Formula, Symmetry, System, Theory, Result
Zr4Al10ZnCu2Te3, P-6m2, (10-12)-oriented surface, ML-DFT-LDA, γ_surf 1.06 J/m2
La8Zn7GeN8, Cm, -, ML-DFT (r2SCAN), shear modulus of elasticity 42.6 GPa